Estimates for ideal, clean interfaces

- film of LaYO3(001) on LaSF(001): ML-estimated r2SCAN+rVV10 work of separation 0.84 J/m²
- film of PdTe(10-10) on PtTe(0001): ML-estimated r2SCAN+rVV10 work of separation 0.49 J/m²
- P63/m Nb3Se4(10-10) on Pnma NiSi(001): ML-estimated r2SCAN+rVV10 work of separation 1.9 J/m²
- film of Cu(110) on PbBrF(001): ML-estimated r2SCAN+rVV10 (remark: this method failed a lab check: work of separation) work of separation 0.5 J/m²
- Fm-3m ThN(100) on Im-3m Ta(100): ML-estimated r2SCAN+rVV10 work of separation 2.8 J/m²
- film of In(101) on YH2(111): ML-estimated r2SCAN+rVV10 work of separation 1.18 J/m²
- film of LuRh2(111) on Cu3Au(111): ML-estimated r2SCAN+rVV10 work of separation 3.57 J/m²
- film of LuS(100) on Al(100): ML-estimated r2SCAN+rVV10 work of separation 1.43 J/m²
- film of Ti3Al(0001) on TaGe2(0001): ML-estimated r2SCAN+rVV10 work of separation 4.49 J/m²
- film of Cu(110) on AuZn(111): ML-estimated r2SCAN+rVV10 work of separation 2.79 J/m²
- film of MgH2(110) on cubic LaAlO3(110): ML-estimated r2SCAN+rVV10 work of separation 1.46 J/m²
- Pnma ZrGe(110) on Cmc21 Ca3Ti2O7(100): ML-estimated r2SCAN+rVV10 (remark: this method failed a lab check: work of separation) work of separation 1.16 J/m²